Estimated by a model fitted to DFT

estimated DFT-HSE06 gives Cu migration by the vacancy mechanism in GaSb (F-43m) (zinc-blende, on Ga's site, paired with a vacancy of Ga, charge +1) a migration barrier of 1.38 eV.
estimated DFT-r2SCAN gives diffusion of gold-site niobium via gold vacancies in Au a migration barrier of 0.91 eV.
ML-predicted DFT-r2SCAN predicts that diffusion of yttrium-site lutetium via yttrium vacancies in bixbyite Y2O3 (Ia-3) (q = -3) has a migration barrier of 2.95 eV.
ML-DFT-HSE06 gives diffusion of interstitial gallium in ZnO (zinc oxide) (q = +1) a migration barrier of 0.87 eV.
estimated DFT-r2SCAN predicts that diffusion of interstitial hafnium in corundum Al2O3 (R-3c) (q = 0) has a migration barrier of 2.44 eV.
ML-DFT-HSE06 gives diffusion of cadmium-site titanium via cadmium vacancies in CdTe (cadmium telluride) (q = -1) a migration barrier of 1.44 eV.
ML-DFT-r2SCAN gives diffusion of interstitial beryllium in hexagonal La2O3 (P-3m1) (q = 0) a migration barrier of 1.12 eV.
ML-DFT-r2SCAN predicts that diffusion of interstitial iron in ordered crystalline InGaZnO4 (P2/m) (q = +1) has a migration barrier of 0.44 eV.
ML-DFT-r2SCAN predicts that Fe migration by the interstitial mechanism in MgO (Fm-3m) (rock-salt, charge +3) has a migration barrier of 0.88 eV.
ML-predicted DFT-r2SCAN gives diffusion of interstitial fluorine in rutile TiO2 (P4_2/mnm) (q = +1) a migration barrier of 1.51 eV.
ML-estimated DFT-r2SCAN predicts that diffusion of interstitial beryllium in β-Si3N4 (P6_3/m) (q = 0) has a migration barrier of 0.63 eV.
surrogate DFT-r2SCAN gives diffusion of interstitial molybdenum in cuprite Cu2O (Pn-3m) (q = 0) a migration barrier of 1.1 eV.
ML-DFT-r2SCAN predicts that Co migration by the interstitial mechanism in GeO2 (P3121) (α-quartz, charge +1) has a migration barrier of 0.31 eV.
estimated DFT-r2SCAN predicts that diffusion of interstitial chromium in rhombohedral YOF (R-3m) (q = +3) has a migration barrier of 2.12 eV.
surrogate DFT-r2SCAN predicts that diffusion of interstitial tantalum in rutile SnO2 (P4_2/mnm) (q = +4) has a migration barrier of 1.26 eV.
ML-DFT-HSE06 gives diffusion of interstitial nitrogen in rhombohedral LaAlO3 (R-3c) (q = +1) a migration barrier of 1.9 eV.